Machine-learning estimates, not calculations

formula, space group, case, method, remark, result
HfO2, Pca21, W on Hf's site next to interstitial Co, ML-predicted HSE06, -, binding energy for W_{Hf}^0 + Co_{i}^+ ⇌ (W_{Hf}-Co_{i})^+ (isolated defects minus complex) 0.5 eV
α-gallium(III) nitride, -, silicon-on-gallium substitution next to an interstitial copper atom (Si_{Ga}–Cu_{i}), ML-estimated HSE06, -, binding energy for neutral defects (isolated defects minus complex) 0.93 eV
MgO, Fm-3m, "Fe migration by the interstitial mechanism, rock-salt, charge +3", ML-estimated r²SCAN, -, migration barrier 0.88 eV
α-quartz SiO2, P3221, As on Si's site next to Hf on Si's site, estimated HSE06, shallow levels aren't counted, (+/-) level relative to the valence band maximum 4.12 eV
sapphire (aluminium oxide), -, tin-on-aluminum substitution next to a tin-on-aluminum substitution (Sn_{Al}–Sn_{Al}), surrogate HSE06, shallow levels aren't counted, (0/2-) level relative to the valence band maximum 6.24 eV
zinc-blende indium(III) phosphide, "F-43m, No. 216", boron-on-indium substitution next to a carbon-on-phosphorus substitution (B_{In}–C_{P}), ML-predicted HSE06, -, binding energy for neutral defects (isolated defects minus complex) -0.23 eV
Sc2O3 (scandium(III) oxide), "Ia-3, No. 206", "I_{i} migration, bixbyite, q=+3", surrogate r²SCAN, -, migration barrier 2.04 eV
zinc-blende aluminium arsenide, "F-43m, No. 216", sodium-on-aluminum substitution next to a tellurium-on-arsenic substitution (Na_{Al}–Te_{As}), estimated HSE06, -, binding energy for Na_{Al}^0 + Te_{As}^+ ⇌ (Na_{Al}-Te_{As})^+ (isolated defects minus complex) 0.49 eV
germanium-I, -, zinc on a lattice site next to an interstitial sodium atom (Zn_{Ge}–Na_{i}), estimated HSE06, -, binding energy for EF at the CBM (isolated defects minus complex) 0.71 eV
In2O3 (indium sesquioxide), "Ia-3, No. 206", "Ag_{i} migration, bixbyite, q=+2", estimated HSE06, -, migration barrier 0.75 eV
SnO (stannous oxide), "P4/nmm, No. 129", "Co_{i} migration, tetragonal, q=0", ML-predicted HSE06, -, migration barrier 0.59 eV
c-elemental silicon, -, interstitial chlorine atom next to an interstitial sodium atom (Cl_{i}–Na_{i}), surrogate HSE06, shallow levels aren't counted, (+/0) level relative to the valence band maximum 0.86 eV
SiC (carborundum), "F-43m, No. 216", "W_{i} migration, 3C, q=+4", ML-estimated r²SCAN, -, migration barrier 2.7 eV
BeO (beryllia), "P63mc, No. 186", "N_{i} migration, wurtzite, q=+1", ML-estimated HSE06, -, migration barrier 2.3 eV
InGaZnO4 (indium gallium zinc oxide), "P2/m, No. 10", "lithium-on-indium substitution next to a scandium-on-indium substitution (Li_{In}–Sc_{In}), an ordered alloy", ML-HSE06, -, binding energy for EF at the CBM (isolated defects minus complex) 0.08 eV
ZnTe (zinc telluride), "F-43m, No. 216", gallium-on-zinc substitution next to a tantalum-on-zinc substitution (Ga_{Zn}–Ta_{Zn}), ML-predicted HSE06, shallow levels aren't counted, (+/0) level relative to the valence band maximum 1.6 eV
monoclinic zirconium oxide, "P21/c, No. 14", chlorine-on-oxygen substitution next to a sulfur-on-oxygen substitution (Cl_{O}–S_{O}), surrogate HSE06, shallow levels aren't counted, (3+/+) level relative to the valence band maximum 1.91 eV
rutile GeO2, P42/mnm, Al on Ge's site next to Na on Ge's site, ML-predicted HSE06, -, binding energy for Al_{Ge}^- + Na_{Ge}^0 ⇌ (Al_{Ge}-Na_{Ge})^- (isolated defects minus complex) 0.48 eV
2H-tungsten disulphide, "P63/mmc, No. 194", calcium-on-tungsten substitution next to an interstitial hydrogen atom (Ca_{W}–H_{i}), ML-predicted HSE06, shallow levels aren't counted, acceptor ionization energy (0/-) 0.19 eV
beta-gallia, -, bromine-on-oxygen substitution next to a tellurium-on-oxygen substitution (Br_{O}–Te_{O}), estimated HSE06, shallow levels aren't counted, (5+/3+) level relative to the valence band maximum 0.59 eV
SiGe, F-43m, "Nb migration by the interstitial mechanism, ordered zinc-blende, charge 0", ML-estimated r²SCAN, -, migration barrier 2.04 eV
wurtzite zinc(II) oxide, -, lanthanum-on-zinc substitution next to a tin-on-zinc substitution (La_{Zn}–Sn_{Zn}), surrogate HSE06, shallow levels aren't counted, (3+/2+) level relative to the valence band maximum 1.98 eV
hexagonal boron nitride, -, aluminum-on-boron substitution next to a strontium-on-boron substitution (Al_{B}–Sr_{B}), ML-estimated HSE06, -, binding energy for Al_{B}^- + Sr_{B}^- ⇌ (Al_{B}-Sr_{B})^2- (isolated defects minus complex) 0.28 eV
TiO2 (titania), "I41/amd, No. 141", "F_{i} migration, anatase, q=-1", ML-predicted r²SCAN, -, migration barrier 0.54 eV